Machine-learning estimates, not calculations

Sb2Se3 (100)/CuInSe2 (110) junction
functional: ML-estimated r²SCAN+rVV10
W_sep: 0.32 J m⁻²

PtSb (10-11)/LiRhO2 (0001) junction
functional: ML-estimated r²SCAN+rVV10
remark: this method failed a lab check: work of separation
W_sep: 0.86 J m⁻²

Nb3Si2 (100)/Ag2GeS3 (110) junction
functional: ML-estimated r²SCAN+rVV10
remark: this method failed a lab check: work of separation
W_sep: 3.19 J m⁻²

TaIrTe4 (001)/Ni3Se2 (01-12) junction
functional: ML-estimated r²SCAN+rVV10
W_sep: 0.29 J m⁻²

α-W (111)/ZnSb (001) junction
functional: ML-estimated r²SCAN+rVV10
remark: this method failed a lab check: work of separation
W_sep: 2.74 J m⁻²

FePt (001)/Cu2ZnGeTe4 (001) junction
functional: ML-estimated r²SCAN+rVV10
remark: this method failed a lab check: work of separation
W_sep: 2.85 J m⁻²

Pt2Si (100)/CaCd2Sb2 (0001) junction
functional: ML-estimated r²SCAN+rVV10
remark: this method failed a lab check: work of separation
W_sep: 1.51 J m⁻²

ScRh3 (100)/MoSi2 (110) junction
functional: ML-estimated r²SCAN+rVV10
W_sep: 4.92 J m⁻²

cubic NbN (100)/α-W (110) junction
functional: ML-estimated r²SCAN+rVV10
W_sep: 3.77 J m⁻²

Ba3Nb2O8 (01-12)/CaHCl (001) junction
functional: ML-estimated r²SCAN+rVV10
W_sep: 0.44 J m⁻²

PdCu3 (111)/Ta2C (0001) junction
functional: ML-estimated r²SCAN+rVV10
W_sep: 4.58 J m⁻²

ScGe (010)/AgAlO2 (10-10) junction
functional: ML-estimated r²SCAN+rVV10
remark: this method failed a lab check: work of separation
W_sep: 1.62 J m⁻²